Estimates from a network trained on simulations (not first-principles results).

Q: What does ML-DFT (r2SCAN) give for a crystalline NbTaC₂ gate on HfSiO₄ (remark: a learned potential made the glass)?
A: The work of separation W_sep without relaxation is 1.18 J m-2.

Q: What does ML-DFT (r2SCAN) give for monoclinic Na₂Sn₄O₇(OH) [Pc, monoclinic]?
A: The predicted bandgap energy is 0.31 eV.

Task: estimate the ML-DFT (r2SCAN) result for a neutral zirconium vacancy defect in triclinic Zr₂Al₆Ge₇Ru₁₃ [P-1, triclinic] (Zr-rich).
Answer: defect formation energy 3.32 eV

Task: estimate the ML-r2SCAN+rVV10 result for Im-3m Nb(110) on F-43m CdSe(100) (remark: this method failed a lab check).
Answer: ideal work of separation 2.50 J m-2

Task: estimate the ML-r2SCAN+rVV10 with HSE06 band edges result for the tetragonal CuAu(001)/monoclinic Ga₂O₃(100) interface, coincidence cell 2 (remark: this method failed a lab check).
Answer: electron injection barrier 0.06 eV

Task: estimate the ML-DFT (r2SCAN) result for the rhombohedral Zr₂Ga₂C (10-11) surface [R-3m, rhombohedral].
Answer: surface energy γ 1.47 J m-2

Task: estimate the ML-DFT (r2SCAN) result for LaYAu6C6 [P1].
Answer: free-carrier plasma frequency 3.28 eV

Q: What does ML-DFT (r2SCAN) give for Cu2BeO4 [Fd-3m]?
A: The predicted bandgap energy is 0.54 eV.

Task: estimate the ML-r2SCAN+U result for orthorhombic Zn₂SrO₄ [Imma, orthorhombic] (at 300 K).
Answer: lattice thermal conductivity κl in the absence of isotopic disorder 3.13 W/(m K)

Q: What does ML-DFT (r2SCAN) give for orthorhombic Sr₂HgZrS₅ [Cmc2₁, orthorhombic] (at 300 K)?
A: The lattice thermal conductivity κl in the absence of isotopic disorder is 0.96 W/(m K).

Task: estimate the ML-hybrid DFT (HSE06) result for a silicon-for-boron substitution in tetragonal NaLiB₂H₈ [P4₂/nmc, tetragonal] (remark: further charges may be stable).
Answer: donor level (0/+1) above Ev 5.26 eV

Q: What does ML-DFT (r2SCAN) give for the cubic In₈Pd₉Sn₈ (111) surface [F-43m, cubic]?
A: The surface energy γ is 0.75 J m-2.

Q: What does ML-r2SCAN+rVV10 with HSE06 band edges give for P-3m1 PtSe2(0001) on I41/a CaWO4(112), fit 3 (remark: this method failed a lab check)?
A: The electron injection barrier is 2.04 eV.

Q: What does ML-DFT (r2SCAN) give for Sr5In3 [P63/mcm]?
A: The free-carrier plasma frequency is 1.84 eV.

Task: estimate the ML-r2SCAN with HSE06 band edges result for YNi on GaSb(001) (remark: this method failed a lab check).
Answer: electron injection barrier 0.12 eV

Q: What does ML-r2SCAN+rVV10 with HSE06 band edges give for B1 NaH(100) grown on orthorhombic TlF(001)?
A: The ΔEv (film relative to the substrate) is 0.80 eV.

Task: estimate the ML-hybrid DFT (HSE06) result for a neutral oxygen vacancy defect in trigonal NiGeO₃ [P-31m, trigonal] (O-rich).
Answer: defect formation energy 4.51 eV

Task: estimate the ML-r2SCAN and HSE06 result for rhombohedral Mg₂Sc₃TiS₈ [R-3m, rhombohedral].
Answer: ε_inf 5.52

Q: What does an ML model of a learned potential give for melt-quenched amorphous Si-Y-Ta-O (cation ratio Si:Y:Ta = 53:25:22)?
A: The dens. is 4.20 g/cm³.

Task: estimate the ML-DFT (r2SCAN) result for melt-quenched amorphous Ta-Zr-La-O (cation ratio Ta:Zr:La = 59:33:8) (remark: a learned potential made the glass).
Answer: total dielectric constant (electronic + ionic) 20.7

Q: What does ML-DFT (r2SCAN) give for TiC on GaSb(110)?
A: The areal energy density of the interface is 0.87 J m-2.

Q: What does ML-r2SCAN with HSE06 band edges give for a lithium-on-cadmium antisite in orthorhombic LiCdInO₃ [Imm2, orthorhombic] (remark: further charges may be stable)?
A: The donor level (0/+1) above Ev is 0.35 eV.

Task: estimate the ML-DFT (r2SCAN) result for cubic Fe₂ZrGa [Fm-3m, cubic].
Answer: free-carrier plasma frequency 3.40 eV

Q: What does ML-DFT (r2SCAN) give for Tm on c-BN(110)?
A: The areal energy density of the interface is 0.75 J m-2.